Neural-network predictions for possibly hypothetical materials (not first-principles results).

We ran ML-HSE06 hybrid DFT on orthorhombic La2SeS2 in No. 36 and found that its estimated smallest direct gap is 2.14 eV.
We ran ML-r²SCAN+rVV10 on monoclinic Rb2US3 in No. 12 and found that its estimated smallest direct gap is 0.67 eV.
When KTP-type RbSnO(AsO4) is calculated with ML-r2SCAN meta-GGA, the estimated smallest direct gap is 3.18 eV.
When Ac2Sn2O7 in Fd-3m is calculated with ML-r2SCAN meta-GGA, the estimated smallest direct gap is 3.00 eV.
We ran ML-r2SCAN meta-GGA on orthorhombic Cs4Zn2SiGe in No. 38 and found that its estimated smallest direct gap is 0.69 eV.
When rhombohedral Ga2Mo3O12 in No. 148 is calculated with ML-r²SCAN+U, the estimated smallest direct gap is 4.27 eV.
When tetragonal In4AlSbAs4 in No. 82 is calculated with ML-HSE06 hybrid DFT, the estimated smallest direct gap is 0.79 eV.
When triclinic CuNiP2O7 in No. 1 is calculated with ML-HSE06 hybrid DFT, the estimated smallest direct gap is 3.73 eV.
We ran ML-r²SCAN+rVV10 on monoclinic Cd2H12IN4Cl3 in No. 4 and found that its estimated smallest direct gap is 3.72 eV.
We ran ML-r2SCAN meta-GGA on monoclinic K2UCeN4 in No. 10 and found that its estimated smallest direct gap is 1.44 eV.
We ran ML-r2SCAN meta-GGA on orthorhombic Ga2Sn2Se5 in No. 33 and found that its estimated smallest direct gap is 1.58 eV.
We ran ML-HSE06 hybrid DFT on Na3Mg2KO6 in C2/m and found that its estimated smallest direct gap is 4.45 eV.
When Cd(HSO4)2 in P21/c is calculated with ML-r2SCAN meta-GGA, the estimated smallest direct gap is 5.19 eV.
We ran ML-r2SCAN meta-GGA on triclinic Dy2LuScNbGaO10 in No. 2 (remark: 4f levels left out) and found that its estimated smallest direct gap is 3.83 eV.
We ran ML-r²SCAN+U on Dy3Mn3FeB2O15 in P-1 (remark: 4f levels left out) and found that its estimated smallest direct gap is 1.59 eV.
We ran ML-r²SCAN+rVV10 on monoclinic KRbSn3Ge6As11P in No. 7 and found that its estimated smallest direct gap is 0.92 eV.
When Ruddlesden–Popper Ba3Zr2O7 is calculated with ML-HSE06 hybrid DFT, the estimated smallest direct gap is 4.89 eV.
We ran ML-r²SCAN+rVV10 on monoclinic C8H6O5Mg in No. 15 and found that its estimated smallest direct gap is 3.53 eV.
When tetragonal K8Ba3MgCd4As8 in No. 115 is calculated with ML-r²SCAN+rVV10, the estimated smallest direct gap is 0.68 eV.
When monoclinic Na2Pb2US6 in No. 12 is calculated with ML-r²SCAN+rVV10, the estimated smallest direct gap is 1.07 eV.
When orthorhombic TlNaAg2I4 in No. 23 is calculated with ML-HSE06 hybrid DFT, the estimated smallest direct gap is 3.25 eV.
When orthorhombic Li2SiOSe2 in No. 36 is calculated with ML-HSE06 hybrid DFT, the estimated smallest direct gap is 4.05 eV.
When trigonal CsHfVCl6 in No. 149 is calculated with ML-HSE06 hybrid DFT, the estimated smallest direct gap is 2.03 eV.
When RbBPH5 in P21/c is calculated with ML-HSE06+D3, the estimated smallest direct gap is 4.92 eV.